Machine-learning estimates for known or invented materials:

According to ML-DD-RSH-CAM, H in an interstitial position (H_i) in barium antimonate in P-31m, trigonal (remark: further charges may be stable) has a (0/-1) defect level above the top of the valence band of 6.4 eV.
At the ML-r2SCAN+rVV10 with HSE06 band edges level, the InSe(0001) (P6_3/mmc)/XeF2(110) heterojunction shows a valence-band offset (InSe minus XeF2) of 2.4 eV.
According to ML-r²SCAN, Zr3Ta3N in Fd-3m has a modulus of rigidity of 57 GPa.
At the ML-HSE06 level, C8H2O3Br2 in P41 shows a formation energy of -0.2 eV/atom.
At the ML-G0W0 with spin-orbit coupling level, Pb2Y2O7 in Imma, orthorhombic shows an estimated bandgap of 2.4 eV.
At the ML model of the study of a defect (r2SCAN, against HSE06's band edges) level, interstitial H in NiSi64 in R-3m (remark: further charges may be stable) shows a defect formation energy (DFE) with E_F at the center of the band gap, under defect-favoring growth conditions of 1.7 eV.
According to ML-r²SCAN, a neutral Mg vacancy in La2MgMnSe5 in Cmc21 (Mg-rich) has an E_f of 4.0 eV.
According to ML-r²SCAN, Ni3TiSi2 in C2/m, monoclinic has an estimated bandgap of 0.0 eV.
According to ML-r2SCAN+rVV10, the (001) surface of AlScPdTe5 in C2/m, monoclinic has a γ_surf of 0.2 J m⁻².
At the ML-r2SCAN+rVV10 with HSE06 band edges level, the hexagonal BN(0001)/Tm2O2S(0001) heterojunction (remark: 4f levels left out) shows a valence-band offset (BN minus Tm2O2S) of -0.7 eV.
According to ML-r²SCAN, the (100) surface of Pt2PdCr in P4/mmm, tetragonal has a γ_surf of 2.1 J m⁻².
According to ML-r²SCAN, CaTl2F8 in C2/m, monoclinic has an electron band mass of 0.6 m_0.
According to ML-r²SCAN, Pb in Pt at 900 K has a grain boundary segregation free energy of -0.5 eV.
At the ML-HSE06 + spin-orbit coupling level, InSb/Al0.625Ga0.375As0.5Sb0.5 on In0.25Al0.75Sb(001) (remark: this method failed a lab check) shows a conduction-band offset (Al0.625Ga0.375As0.5Sb0.5 minus InSb) of 0.2 eV.
According to ML-r²SCAN, largely disordered NiZr on amorphous HfO2 with 2 O/nm² between them (remark: a learned potential made the glass; this method failed a lab check) has a WF_eff of 3.7 eV.
According to ML-r2SCAN with HSE06's shift, melt-quenched amorphous Ge0.42P0.34Te0.24 (remark: a learned potential made the glass; this method failed a lab check) has an estimated E_g (Tauc) of 0.3 eV.
At the ML-r2SCAN+rVV10 level, the (001) surface of IrICl2 in P-1, triclinic shows a γ_surf of 0.1 J m⁻².
At the ML-HSE06 level, melt-quenched amorphous SiTiLaOxNy (Si:Ti:La = 43:37:20, O:N = 63:37) (remark: a learned potential made the glass) shows an estimated energy gap including band tails of 3.2 eV.
At the ML-r2SCAN+rVV10 level, NSF6B in C2, monoclinic shows an estimated bandgap of 5.3 eV.
According to ML-r²SCAN, Cs6TeWI2O8 in P3m1, trigonal (at 300 kelvin) has a phonon thermal conductivity of the isotopically pure crystal of 0.4 W m⁻¹ K⁻¹.
At the ML-r²SCAN level, BaAu2As4 in Imm2 shows an intraband plasma frequency of 1.6 eV.
At the ML-r2SCAN+rVV10 level, FeNd2O3 in P-3m1, trigonal shows a formation energy of -2.7 eV/atom.
At the ML-r2SCAN+rVV10 level, melt-quenched amorphous Si0.64Sr0.3Al0.06O1.67 (remark: a learned potential made the glass) shows an elastic modulus (E) of 64 GPa.